Source of all values: a machine-learned model estimating the named method's output, not calculations or measurements. Some random noise has been added.

Property: total association energy (energy released when the vacancy and all dopants come together, all species neutral); system: a vacant site bordered by four B in substitutional positions in germanium; ML-HSE06 value: 0.38 eV.
Within the ML-HSE06 approximation, the association energy (energy released on pairing, with all species neutral) for an extra Hf atom between lattice sites next to one N atom in place of a host P atom in GaP takes the value about 0.6 eV.
Here the complex binding energy (sum of the two neutral formation energies minus that of the neutral pair) for the first-neighbour pair formed by W at a site normally held by Si and the Hf interstitial in silicon is given by ML-HSE06 as about 2.8 eV.
Applied to one Co atom in an interstitial position held at a complex of one vacancy and one Se on adjoining lattice sites in Ge (Fd-3m) (remark: all defects neutral), ML-HSE06 gives the incremental interstitial binding energy as 3.13 eV.
Density functional theory with ML-HSE06 puts the defect binding energy (pair and separate parts all uncharged, positive means bound) for a complex of Co at a site normally held by Ge and substitutional H on the Ge site at nearest-neighbour separation in SiGe at 0.9 eV.
When the P_Si substitutional defect at the interface of Si(001) with an overlayer of YPd3 (remark: an idealized interface) is treated with ML-r2SCAN, the segregation energy (negative when the best interface site is more stable than a site inside the semiconductor) is -0.50 eV.
[ML-r2SCAN] The interfacial segregation energy for substitutional Te on the Si site located at the Si(001)/Zr3Ga2 (relaxed from COD 1522710) boundary (remark: an idealized interface) is -2.2 eV.
Our ML-HSE06 estimate of the pair binding strength (energy by which the neutral pair lies below its separate neutral constituents) for an interstitial Ru atom next to the Pd_i defect in AlN is 1.68 eV.
The ML-r2SCAN number for the segregation energy (final minus initial energy as the dopant leaves the semiconductor interior for the best interface site) of the As-on-Ge substitution in the interfacial region of Mo3Si/Ge(110) (remark: an idealized interface) is about -1.1 eV.
In ML-HSE06, the complex binding energy (sum of the two neutral formation energies minus that of the neutral pair) associated with substitutional Ru on the Si site next to Ru at a site normally held by Si in SiGe (F-43m) is about 0.37 eV.
